Properties predicted by machine learning for materials that may not exist (not simulated directly):

Within ML-r²SCAN, In₂Pd₂Ti (space group P3̄m1) is found to have a resistivity ρ at 300 K of 17.5 μΩ cm.
Ca₃NbYZn₄ (space group I4mm) was studied in ML-r²SCAN, where its resistivity ρ at 300 K equals 49 μΩ cm.
Within ML-r²SCAN, As₂MoTi (space group P4mm) is found to have a resistivity ρ at 300 K of 33.9 μΩ cm.
Within ML-PBEsol + spin-orbit coupling, Ag₃Al (space group Imm2) is found to have a resistivity ρ at 300 K of 5.9 μΩ cm.
Ca₂LaMgN (space group P4/mmm) was studied in ML-r²SCAN, where its resistivity ρ at 300 K equals 43.4 μΩ cm.
copper ditelluride (space group Pnma) was studied in ML-r²SCAN, where its resistivity ρ at 300 K equals 58 μΩ cm.
Within ML-PBEsol + spin-orbit coupling, IrW (space group Pmma) is found to have a resistivity ρ at 300 K of 12.5 μΩ cm.
Within ML-r²SCAN, ordered Ta₀.₅Nb₀.₅MoCN (space group P3m1) is found to have a resistivity ρ at 300 K of 39.4 μΩ cm.